Surrogate-model predictions

Compound, Functional, Remark, Work of separation [J/m²]
ThGe(100) [Fm-3m] on a Ti3InN(111) [Pm-3m] substrate, estimated r²SCAN+rVV10, -, 2.52
Pt(111) [Fm-3m] on a TaIr3(110) [Pm-3m] substrate, estimated r²SCAN+rVV10, -, 5
Na(110) coating on HfN(001), estimated r²SCAN+rVV10, "this method has passed no lab check, and failed one on pairs that react", 0.81
CrN(100) [Fm-3m] on a CaS(100) [Fm-3m] substrate, estimated r²SCAN+rVV10, -, 0.7
P42/mnm IrO2(100) on F-43m InAs(110), estimated r²SCAN+rVV10, this method failed a lab check: work of separation, 1.92
YSe(100) [Fm-3m] on a TiAl(001) [P4/mmm] substrate, estimated r²SCAN+rVV10, -, 2.47
ScPd3(100) [Pm-3m] on a Ti3AlN(100) [Pm-3m] substrate, estimated r²SCAN+rVV10, -, 4.65
NiAl(110) coating on SnO2(110), estimated r²SCAN+rVV10, this method failed a lab check: a work of adhesion's change between two substrates, 1.76
Fe3O4(100) [Fd-3m] on a Co2MnSn(100) [Fm-3m] substrate, estimated r²SCAN+rVV10, -, 3.09
YbPd(110) [Pm-3m] on a TiSb2(110) [I4/mcm] substrate, estimated r²SCAN+rVV10, -, 2.08
TiB2(10-12) [P6/mmm] on an AlSb(100) [F-43m] substrate, estimated r²SCAN+rVV10, this method failed a lab check: work of separation, 2.61
NbAs(001) [I41md] on an AlN(10-10) [P63mc] substrate, estimated r²SCAN+rVV10, this method failed a lab check: work of separation, 2.9
PtGe(001) [Pnma] on a PbSe(100) [Fm-3m] substrate, estimated r²SCAN+rVV10, this method failed a lab check: work of separation, 0.77
NaInS2(10-14) [R-3m] on a Li2S(110) [Fm-3m] substrate, estimated r²SCAN+rVV10, -, 0.78
Ti5Al2C3(0001) [R-3m] on a Sn(100) [I41/amd] substrate, estimated r²SCAN+rVV10, -, 3.21
Mo3Ga(110) [Pm-3n] on a GeAsSe(001) [Pnna] substrate, estimated r²SCAN+rVV10, this method failed a lab check: work of separation, 2.59
Hf2Ge(101) [I4/mcm] on a MgAl2C2(10-11) [P-3m1] substrate, estimated r²SCAN+rVV10, this method failed a lab check: work of separation, 1.98
AgMg(110) coating on Ni2Si(210), estimated r²SCAN+rVV10, "this method has passed no lab check, and failed one on pairs that react", 2.61
K2O(111) [Fm-3m] on a Ba2Bi2O5(10-1) [P21/c] substrate, estimated r²SCAN+rVV10, -, 0.58
Pd(100) [Fm-3m] on a Sr2NI(10-14) [R-3m] substrate, estimated r²SCAN+rVV10, this method failed a lab check: work of separation, 1.47
ScRh3(100) [Pm-3m] on a Cs(100) [Im-3m] substrate, estimated r²SCAN+rVV10, -, 1.44
Ta(110) coating on CoSi(110), estimated r²SCAN+rVV10, "this method has passed no lab check, and failed one on pairs that react", 4.2
Ag(111) [Fm-3m] on a CuS(0001) [P63/mmc] substrate, estimated r²SCAN+rVV10, -, 1.32
MoO2(100) [P21/c] on a NbSi2(0001) [P6222] substrate, estimated r²SCAN+rVV10, -, 2.22